{"compound": "MgSc2In2Ge", "space_group": "P3", "method": "ML-r2SCAN", "remark": "without LO-TO splitting", "highest-frequency Γ mode without LO–TO splitting [1/cm]": 264}
{"compound": "BaSrTeSe", "space_group": "R3m", "method": "ML-r2SCAN+rVV10", "remark": "without LO-TO splitting", "highest-frequency Γ mode without LO–TO splitting [1/cm]": 147}
{"compound": "Bi3Sc5O12", "space_group": "Pnc2", "method": "ML-r2SCAN", "remark": "without LO-TO splitting", "highest-frequency Γ mode without LO–TO splitting [1/cm]": 702}
{"compound": "lanthanum yttrium indium selenide LaYIn2Se4", "space_group": "P2/m", "method": "ML-r2SCAN+rVV10", "remark": "without LO-TO splitting", "highest-frequency Γ mode without LO–TO splitting [1/cm]": 186}
{"compound": "PbRuO4", "space_group": "I41/a", "method": "ML-r2SCANh", "remark": "without LO-TO splitting", "highest-frequency Γ mode without LO–TO splitting [1/cm]": 783}
{"compound": "iron bismuth oxide FeBiO3", "space_group": "P-1", "method": "ML-r2SCAN+U", "remark": "without LO-TO splitting", "highest-frequency Γ mode without LO–TO splitting [1/cm]": 679}
{"compound": "PdPt3Au2F18", "space_group": "C2/c", "method": "ML-r2SCAN+rVV10", "remark": "without LO-TO splitting", "highest-frequency Γ mode without LO–TO splitting [1/cm]": 645}
{"compound": "ZnP3O9", "space_group": "Cc", "method": "ML-r2SCAN", "remark": "without LO-TO splitting", "highest-frequency Γ mode without LO–TO splitting [1/cm]": 1225}